Estimates, from a fitted model

For each compound: ML-estimated formation enthalpy [eV per atom]; ML-estimated average atomic volume [Å³]; ML-estimated bulk modulus [GPa]; ML-estimated Debye temperature [K]; ML-estimated fusion temperature [K]
La3GaS5Cl2 -2.2, 24.5, 53, 266, 1400
YCuPS -1.3, 17.80, 100, 359, 1600
Na₂W₃O₁₀ -2.2, 12.92, 69, 312, 1200
Tl₈SiSe₆ (Pmn2₁) -0.40, 29.5, 20, 107, 740
ytterbium trihydride -0.51, 9.41, 56, 347, 1000
VNO4 -1.2, 13.21, 23, 310, 550
EuO₂ -2.9, 13.14, 170, 386, 2100
CeGe₂O₆ -2.5, 12.37, 140, 467, 1600
Al₂.₂Co₀.₈O₄ -3.0, 9.39, 220, 810, 2200
Tl₂LiYCl₆ (Fm3̄m) -1.9, 26.9, 23, 168, 800
Nb₃Be -0.05, 15.96, 170, 298, 1900
Pb₂.₄₇Sn₀.₅₃O₄ -1.3, 17.09, 48, 206, 1100
Na₂TiO₃ (C2/c) -2.7, 12.99, 65, 473, 1300
PbTa₃ 0.02, 18.71, 160, 185, 2000
SrNbF₇ -3.6, 13.56, 45, 324, 890
Li₄CrO₅ -2.1, 11.04, 45, 483, 1100
ErCr₁₂ 0.07, 13.09, 160, 495, 1900
HfF2 -3.1, 12.95, 100, 313, 1500
KRb₉Cu₆Cl₂₂ -1.6, 27.6, 19, 172, 670
Ti₃S₄ -1.6, 17.41, 90, 469, 1700
TiNb2 -0.03, 17.87, 150, 246, 2000
Al₂Tb₅ -0.33, 27.1, 53, 206, 1300
EuIr2 -0.58, 18.29, 170, 216, 2100
CeMnO₃ -3.0, 12.09, 140, 429, 2000
Sr3Tb2Se3O12 -2.6, 15.54, 64, 319, 1500
MnAs₂ (P2₁/c) -0.27, 17.54, 74, 362, 1100
Eu₉SiI₃O₁₄ -3.2, 16.86, 100, 294, 1900
Rb₈Cd₃Pb₂Br₁₈ -1.5, 35.0, 15, 131, 740
GaFe₂ -0.13, 12.48, 140, 394, 1400
TlH2F3 -1.7, 13.84, 18, 163, 350
TiSn₇O₁₆ -2.1, 11.67, 210, 567, 1900
Au₄C₃ 0.63, 15.93, 80, 182, 1000